Estimates, from a fitted model

For each compound: ML-estimated lattice parameter a [Å]; ML-estimated Vickers hardness H_V [gigapascals]
tetragonal Ca$_2$CoAg$_2$(SeO)$_2$ (I4/mmm) is 3.963 2.6
HgS0.8Se0.2 (F-43m) is 5.687 0.49
cubic Sr$_3$Co$_4$Sn$_4$ (I$\bar{4}$3m) is 7.09 4.1
cubic ZrCuF$_6$ (Fm$\bar{3}$m) is 7.31 3.1
tetragonal RbLiMgS$_2$ (I4/mmm) is 4.303 1.7
Y0.9Zr0.1Mn2.44Zn16.6In2.96 (Fd-3m) is 11.53 5.0
tetragonal GeWO$_4$ (I4$_1$/amd) is 6.63 14
rhombohedral Rb$_{2.76}$Cs$_{0.24}$Y$_2$Br$_9$ (R$\bar{3}$c) is 10.67 0.56
cubic MgAgMo (F$\bar{4}$3m) is 4.875 2.7
trigonal CsK$_2$AlP$_2$O$_8$ (P$\bar{3}$m1) is 5.681 3.9
Hf0.11Zr0.1089Nb0.335V0.335Te0.0011Cl0.11 (Im-3m) is 6.35 5.2
cubic Mo$_3$Os$_{0.25}$Ru$_{0.75}$ (Pm$\bar{3}$n) is 5.027 7.9
YGa0.23Mn0.77O3 (P63cm) is 6.83 13
tetragonal FeNi$_2$Ge$_2$C (I4/mmm) is 3.811 5.7
cubic Ni$_{0.9772}$Cr$_{0.0228}$ (Fm$\bar{3}$m) is 4.450 1.1
hexagonal TaSiSe$_2$ (P6$_3$/mmc) is 3.487 3.9